Neural-network predictions:

Calculations on amorphous Al2O3/ZrO2-doped HfO2 (13 mol% Al2O3 and 5.6 mol% ZrO2) with ML-r2SCAN+rVV10 (remark: a learned potential made the glass) yield a formation energy per atom (E_form) of -3.62 eV per atom. Calculations on amorphous CaO-Ta2O5-WO3-Ga2O3 (20.3 mol% Ta2O5, 16.5 mol% WO3 and 6.3 mol% Ga2O3, balance CaO) with ML-r2SCAN+rVV10 (remark: a learned potential made the glass) yield a formation energy per atom (E_form) of -2.98 eV per atom. With ML-r2SCAN+rVV10, we obtain for amorphous Al2O3-SiO2-La2O3 (33.1 mol% Al2O3 and 20.8 mol% La2O3, balance SiO2) (remark: a learned potential made the glass) a formation energy per atom (E_form) of -3.32 eV per atom. With ML-r2SCAN+rVV10, we obtain for amorphous HfO2-Ta2O5-TiO2-ZrO2 (17.8 mol% TiO2, 15.6 mol% ZrO2 and 11.1 mol% Ta2O5, balance HfO2) (remark: a learned potential made the glass) a formation energy per atom (E_form) of -3.50 eV per atom. Calculations on amorphous Sb73Se27 with ML-r2SCAN+rVV10 (remark: a learned potential made the glass) yield a formation energy per atom (E_form) of 0.01 eV per atom. Calculations on amorphous Ge57Se31Te12 with ML-r2SCAN+rVV10 (remark: a learned potential made the glass) yield a formation energy per atom (E_form) of -0.01 eV per atom. Calculations on Nb51Ti27Y22 glass with ML-r2SCAN (remark: a learned potential made the glass) yield a formation energy per atom (E_form) of 0.24 eV per atom. Calculations on amorphous Zr63La18Nb10Hf9 oxide with ML-r2SCAN+rVV10 (remark: a learned potential made the glass) yield a formation energy per atom (E_form) of -3.63 eV per atom. With ML-r2SCAN+rVV10, we obtain for amorphous Sb89Zn11 oxide (remark: a learned potential made the glass) a formation energy per atom (E_form) of -1.46 eV per atom. With ML-r2SCAN+rVV10, we obtain for amorphous Ge48Al16Se36 (remark: a learned potential made the glass) a formation energy per atom (E_form) of -0.29 eV per atom. Calculations on Mo74P14Ti12 glass with ML-r2SCAN (remark: a learned potential made the glass) yield a formation energy per atom (E_form) of -0.02 eV per atom. With ML-r2SCAN+rVV10, we obtain for amorphous Si71Te29 oxide (remark: a learned potential made the glass) a formation energy per atom (E_form) of -2.40 eV per atom. Calculations on amorphous S53Bi30Sb17 with ML-r2SCAN+rVV10 (remark: a learned potential made the glass) yield a formation energy per atom (E_form) of -0.23 eV per atom. With ML-r2SCAN+rVV10, we obtain for amorphous In72Si20Zr8 oxide (remark: a learned potential made the glass) a formation energy per atom (E_form) of -2.21 eV per atom. Calculations on amorphous Si67H30O3 at 1.886 g/cm³ with ML-r2SCAN+rVV10 (remark: a learned potential made the glass) yield a formation energy per atom (E_form) of 0.07 eV per atom. Calculations on Mn68B32 glass with ML-r2SCAN (remark: a learned potential made the glass) yield a formation energy per atom (E_form) of 0.02 eV per atom. With ML-r2SCAN, we obtain for amorphous Zr42Cu58 (remark: a learned potential made the glass) a formation energy per atom (E_form) of -0.06 eV per atom. Calculations on amorphous Al0.77La0.23O1.21N0.2 with ML-r2SCAN+rVV10 (remark: a learned potential made the glass) yield a formation energy per atom (E_form) of -3.06 eV per atom. Calculations on amorphous Sb51S35Ge14 with ML-r2SCAN+rVV10 (remark: a learned potential made the glass) yield a formation energy per atom (E_form) of -0.06 eV per atom. Calculations on amorphous Ge27Sb22Se30S21 with ML-r2SCAN+rVV10 (remark: a learned potential made the glass) yield a formation energy per atom (E_form) of -0.14 eV per atom. Calculations on amorphous Si60B40 at 2.283 g/cm³ with ML-r2SCAN+rVV10 (remark: a learned potential made the glass) yield a formation energy per atom (E_form) of 0.32 eV per atom. Calculations on amorphous SiO2-Al2O3-CaO (15.6 mol% Al2O3 and 15 mol% CaO, balance SiO2) with ML-r2SCAN+rVV10 (remark: a learned potential made the glass) yield a formation energy per atom (E_form) of -3.09 eV per atom. With ML-r2SCAN+rVV10, we obtain for amorphous In2O3-SnO2-Ga2O3-Al2O3 (34.1 mol% In2O3, 14.7 mol% Ga2O3 and 6.2 mol% Al2O3, balance SnO2) (remark: a learned potential made the glass) a formation energy per atom (E_form) of -1.92 eV per atom. With ML-r2SCAN, we obtain for Co68Si17Zr15 glass (remark: a learned potential made the glass) a formation energy per atom (E_form) of -0.19 eV per atom. With ML-r2SCAN+rVV10, we obtain for amorphous Ge43As12Ta45 (remark: a learned potential made the glass) a formation energy per atom (E_form) of -0.09 eV per atom. With ML-r2SCAN+rVV10, we obtain for amorphous HfO2-ZrO2-Ta2O5 (24 mol% ZrO2 and 9.3 mol% Ta2O5, balance HfO2) (remark: a learned potential made the glass) a formation energy per atom (E_form) of -3.59 eV per atom. Calculations on amorphous Sb39Ge10Se30Te21 with ML-r2SCAN+rVV10 (remark: a learned potential made the glass) yield a formation energy per atom (E_form) of -0.06 eV per atom. Calculations on amorphous Si47Co31B22 with ML-r2SCAN (remark: a learned potential made the glass) yield a formation energy per atom (E_form) of -0.01 eV per atom. Calculations on amorphous W68Zr32 oxide with ML-r2SCAN+rVV10 (remark: a learned potential made the glass) yield a formation energy per atom (E_form) of -2.62 eV per atom. With ML-r2SCAN+rVV10, we obtain for amorphous Zr74Ba12Si10Al4 oxide (remark: a learned potential made the glass) a formation energy per atom (E_form) of -3.55 eV per atom. With ML-r2SCAN+rVV10, we obtain for amorphous ZrO2-Sc2O3-HfO2-Ta2O5 (21.1 mol% HfO2, 11.7 mol% Sc2O3 and 5.3 mol% Ta2O5, balance ZrO2) (remark: a learned potential made the glass) a formation energy per atom (E_form) of -3.65 eV per atom. With ML-r2SCAN+rVV10, we obtain for amorphous Sr0.58La0.42O0.93N0.19 (remark: a learned potential made the glass) a formation energy per atom (E_form) of -2.78 eV per atom.